Estimates for ideal, clean interfaces

With ML-estimated r²SCAN+rVV10, we obtain for a cubic Fe (110)/monoclinic As2Te3 (001) junction (remark: this method failed a lab check: work of separation) a separation work of 2.22 J m⁻².
Calculations on Sc (0001)/V-terminated aluminium diboride-structured VB2 (0001) with ML-estimated r²SCAN+rVV10 (remark: this method has passed no lab check, and failed one on pairs that react) yield an ideal work of separation (W_sep) of 3.76 J m⁻².
Calculations on R-3m Bi2Te3(0001) on F-43m AlP(100) with ML-estimated r²SCAN+rVV10 yield a separation work of 0.4 J m⁻².
With ML-estimated r²SCAN+rVV10, we obtain for a rhombohedral NaYS2 (10-14)/cubic ZnS (110) junction a separation work of 0.69 J m⁻².
With ML-estimated r²SCAN+rVV10, we obtain for a monoclinic As2Te3 (001)/pyrochlore Gd2Sn2O7 (110) junction a separation work of 0.42 J m⁻².
Calculations on a body-centered cubic Na (110)/orthorhombic PdSi (101) junction with ML-estimated r²SCAN+rVV10 yield a separation work of 1.51 J m⁻².
Calculations on Sc (0001)/C40-structured VSi2 (0001) with ML-estimated r²SCAN+rVV10 (remark: this method has passed no lab check, and failed one on pairs that react) yield an ideal work of separation (W_sep) of 3.52 J m⁻².
With ML-estimated r²SCAN+rVV10, we obtain for Fd-3m LuIr2(100) on P63mc GaN(10-10) (remark: this method failed a lab check: work of separation) a separation work of 3.04 J m⁻².
With ML-estimated r²SCAN+rVV10, we obtain for a rhombohedral RbLuO2 (10-14)/rhombohedral Ca2PI (10-14) junction a separation work of 0.56 J m⁻².
Calculations on a cubic ZrIr3 (100)/tetragonal VNi3 (001) junction with ML-estimated r²SCAN+rVV10 yield a separation work of 6.21 J m⁻².
Calculations on a tetragonal PbTiO3 (100)/cubic ZnSe (100) junction with ML-estimated r²SCAN+rVV10 yield a separation work of 1.11 J m⁻².
Calculations on Fm-3m Rb2PtCl6(111) on P63mc AlN(0001)B with ML-estimated r²SCAN+rVV10 yield a separation work of 0.88 J m⁻².
With ML-estimated r²SCAN+rVV10, we obtain for a cubic BeSe (111)A/t-ZrO2 (101) junction a separation work of 1.79 J m⁻².
Calculations on a CuAu-I-type MnPt (110)/tetragonal BaTiO3 (110) junction with ML-estimated r²SCAN+rVV10 (remark: this method failed a lab check: work of separation) yield a separation work of 1.47 J m⁻².
With ML-estimated r²SCAN+rVV10, we obtain for Ni (001)/B-terminated CuAl2-structured W2B (001) (remark: this method has passed no lab check, and failed one on pairs that react) an ideal work of separation (W_sep) of 4.5 J m⁻².
With ML-estimated r²SCAN+rVV10, we obtain for P-3m1 CaZn2As2(0001) on R-3c Al2O3(0001) a separation work of 1.03 J m⁻².